Properties predicted by machine learning for known or invented materials.

Within ML-r2SCAN+rVV10 with HSE06 band edges, the rutile-type IrO2 (110)/TiO2 (112) [I41/amd] interface (remark: this method failed a lab check) is found to have an n-type Schottky barrier of 1.10 eV.
ZrMnCd2In2Fe6 in P4/mmm was studied in ML-DFT-r2SCAN, where its bulk elastic modulus equals 104 GPa.
As6Cs2Cu5Ni2Sc in P42/mnm, tetragonal was studied in ML-DFT-r2SCAN, where its electrical resistivity at 300 K equals 34.0 μΩ·cm.
Within ML-DFT-r2SCAN, the (001) surface of AgGaHfSe4 in P4122 is found to have a surface energy σ of 0.37 J/m^2.
C13H13NO3S in P21 was studied in ML-r2SCAN+rVV10, where its shear elastic modulus equals 5.5 GPa.
amorphous LuZrNbTaOx (Lu:Zr:Nb:Ta = 46:28:16:10) was studied in ML-r2SCAN+rVV10 (remark: a learned potential made the glass), where its energy of formation ΔE_f equals -3.53 eV per atom.
Within ML-DFT-r2SCAN, Cu5NiO8Si3 in Pm, monoclinic is found to have a heat of formation of -1.69 eV per atom.
Within ML-r2SCAN+rVV10, KLi2O2Rb in Pcca, orthorhombic is found to have a m_e* of 0.45 m₀.